Approximate values from a learned model for possibly hypothetical materials (not first-principles results).

ML-DFT (r2SCAN) gives Y4TiN5 (space group I4/m) an imaginary part of the interband dielectric function at 0.5 eV of 7.3.
ML-DFT (r2SCAN) gives Ca2Mn3Co3Si2Sn2 (space group P-1) an imaginary part of the interband dielectric function at 0.5 eV of 38.3.
ML-DFT (r2SCAN) gives Zn3Ga8 (space group Pm-3m) an imaginary part of the interband dielectric function at 0.5 eV of 151.
ML-DFT (r2SCAN) predicts that Co3PdSi4 (space group P4/mmm) has an imaginary part of the interband dielectric function at 0.5 eV of 34.6.
ML-DFT (r2SCAN) gives YRu4Zn4 (space group I4_1/acd) an imaginary part of the interband dielectric function at 0.5 eV of 51.
ML-DFT (r2SCAN) gives Ru4Mn3Co (space group Pmmm) an imaginary part of the interband dielectric function at 0.5 eV of 100.
ML-DFT (r2SCAN) gives Hg2PtO4 (space group Imma) an imaginary part of the interband dielectric function at 0.5 eV of 1.42.
ML-DFT (r2SCAN) predicts that Y2Pd4Ru2B (space group I4/mmm) has an imaginary part of the interband dielectric function at 0.5 eV of 43.0.
ML-DFT (r2SCAN) gives LiMn3Pt3P4 (space group P-6m2) an imaginary part of the interband dielectric function at 0.5 eV of 51.
ML-DFT (r2SCAN) gives La6PtAu2N (space group P2_1/c) an imaginary part of the interband dielectric function at 0.5 eV of 70.
ML-DFT (r2SCAN) predicts that CaLa5Cu3Au3 (space group Cmmm) has an imaginary part of the interband dielectric function at 0.5 eV of 87.
ML-DFT (r2SCAN) gives Sr2RhIrGe4 (space group Amm2) an imaginary part of the interband dielectric function at 0.5 eV of 51.
ML-DFT (r2SCAN) predicts that SrRu3B2 (space group P6/mmm) has an imaginary part of the interband dielectric function at 0.5 eV of 65.
ML-DFT (r2SCAN) gives Pu7MgZn24 (space group Pm-3m) an imaginary part of the interband dielectric function at 0.5 eV of 90.
ML-r2SCAN+rVV10 predicts that AgY2AlTe4 (space group Cmcm) has an imaginary part of the interband dielectric function at 0.5 eV of 4.31.
ML-DFT (r2SCAN) gives Pt3As2 (space group Ibam) an imaginary part of the interband dielectric function at 0.5 eV of 49.